Predictions of a model fitted to DFT for materials that may not exist (not simulated directly).

Within ML-DFT (r2SCAN), orthorhombic RbScHfS4 [No. 74] is found to have a Pugh ratio (K/G) of 2.11.

ScPdZnIn [F-43m] was studied in ML-DFT (r2SCAN), where its Pugh ratio (K/G) equals 3.38.

rhombohedral Er(HCO2)3 [No. 160] was studied in ML-DFT (r2SCAN), where its Pugh ratio (K/G) equals 2.29.

Within ML-DFT (r2SCAN), tetragonal BaAl2SiSn [No. 129] is found to have a Pugh ratio (K/G) of 1.91.

Within ML-DFT (r2SCAN), orthorhombic TiCr6Nb5 [No. 71] is found to have a Pugh ratio (K/G) of 3.06.

orthorhombic Ti2VAl [No. 63] was studied in ML-DFT (r2SCAN), where its Pugh ratio (K/G) equals 1.82.

tetragonal TiV4N4 [No. 87] was studied in ML-DFT (r2SCAN), where its Pugh ratio (K/G) equals 1.64.

Within ML-DFT (r2SCAN), orthorhombic Mg6NbSb [No. 38] is found to have a Pugh ratio (K/G) of 1.93.